Estimated by a model fitted to DFT

[surrogate HSE] polar orthorhombic hafnium oxide (space group Pca2_1), nitrogen-on-oxygen substitution adjacent to an interstitial potassium atom (N_O–K_i) (remark: shallow levels aren't counted): transition level below conduction band (0/-2) = 0.3 eV
[surrogate HSE] 2H-WSe2 (space group P63/mmc), Li on W's site next to interstitial H (remark: shallow levels aren't counted): transition level below conduction band (-1/-2) = 0.75 eV
[ML-predicted HSE] hexagonal boron nitride, calcium-on-boron substitution adjacent to a nitrogen-site vacancy (Ca_B–V_N) (remark: shallow levels aren't counted): transition level below conduction band (+1/0) = 4.27 eV
[ML-estimated HSE] α-quartz germanium dioxide (space group P3_121), yttrium-on-germanium substitution adjacent to an interstitial beryllium atom (Y_Ge–Be_i) (remark: shallow levels aren't counted): transition level below conduction band (+1/-1) = 0.25 eV
[ML-predicted HSE] tetragonal SrTiO3 (space group I4/mcm), Cu on Sr's site next to interstitial Ni (remark: shallow levels aren't counted): transition level below conduction band (+3/+2) = 2.9 eV
[ML-estimated HSE] baddeleyite (zirconia), cadmium-on-zirconium substitution adjacent to an oxygen-site vacancy (Cd_Zr–V_O) (remark: shallow levels aren't counted): transition level below conduction band (+2/0) = 4.39 eV
[surrogate HSE] InGaZnO4 (space group P2/m), Na on Ga's site next to interstitial O, an ordered alloy (remark: shallow levels aren't counted): transition level below conduction band (+2/+1) = 2.85 eV
[ML-estimated HSE] hexagonal lanthanum oxide, oxygen-site vacancy adjacent to an interstitial sodium atom (V_O–Na_i) (remark: shallow levels aren't counted): transition level below conduction band (-2/-3) = 0.01 eV
[ML-HSE] cubic indium oxide, sulfur-on-oxygen substitution adjacent to a strontium-on-indium substitution (S_O–Sr_In) (remark: shallow levels aren't counted): transition level below conduction band (+5/+3) = 1.46 eV